At the ML-r2SCAN+rVV10 level, Tl (0001) deposited on V<sub>2</sub>C (110) shows a spacing of 1.88 Å. According to ML-r2SCAN+rVV10 shifted to the HSE06 gap, CuTi<sub>2</sub>SbO<sub>6</sub> (space group R3) has a birefringence at 589 nm of 0.46. According to ML-DFT (r2SCAN), MgIn<sub>4</sub>Ga (space group C2/m) has a resistivity times mean free path of 9.7 ×10⁻¹⁶ Ω m². According to ML-DFT (r2SCAN), Y<sub>2</sub>Pd<sub>3</sub>ZnGe<sub>4</sub> (space group P-4m2) has a states at Fermi level of 0.331 per eV per atom. According to ML-DFT (r2SCAN), SrGa<sub>2</sub>Pt<sub>4</sub> (space group Amm2) has a Young's modulus of 142 GPa. According to ML-DFT (r2SCAN), KTh2Cu2Sn4Ir4 (space group P-4m2) has a least unscreened plasma energy over polarisations of 1.41 eV. At the ML-DFT (r2SCAN) level, Y<sub>2</sub>Pd<sub>3</sub>AuGa<sub>4</sub> (space group P-4m2) shows a resistivity times mean free path along best axis of 9.3 ×10⁻¹⁶ Ω m². According to ML-r2SCAN+rVV10, tetragonal Zr<sub>3</sub>GeO<sub>8</sub> (001) on top of trigonal SiO<sub>2</sub> (10-11), lattice match 2 has an interface dipole of -1.90 eV. At the ML-r2SCAN shifted to the HSE06 gap+SOC level, AgNa<sub>2</sub>I<sub>3</sub> (space group I4/mmm) shows a birefringence at 589 nm of 0.0170. At the ML-DFT (r2SCAN) level, Sc<sub>3</sub>FeMn<sub>8</sub> (space group P3m1) shows a predicted band gap with spin-orbit coupling of 0.00 eV. At the ML-r2SCAN+rVV10 shifted to the HSE06 gap level, LiSrYCl6 (space group P-31c) shows a birefringence at 589 nm of 0.0111. According to ML-r2SCAN shifted to the HSE06 gap, CdLa<sub>2</sub>Se<sub>4</sub> (space group Pnma) has a birefringence at long wavelengths of 0.039. At the ML-DFT (r2SCAN) level, Nb6InV (space group R-3) shows a width of hyperbolic range of 0.000 eV. According to ML-DFT (r2SCAN), V<sub>Fe</sub><sup>×</sup> in Fe<sub>2</sub>Ge (space group Pnnm) (Fe-rich) has a unrelaxed formation energy of 0.91 eV. According to ML-r2SCAN with HSE06 band edges, AlGaN<sub>2</sub> (000-1) contacted by HfPt<sub>3</sub> (remark: this method failed a lab check) has a hole barrier of 2.02 eV. According to ML-r2SCAN+rVV10, Nb<sub>3</sub>GeBi (space group P4mm) has a density of 9.2 g/cm³.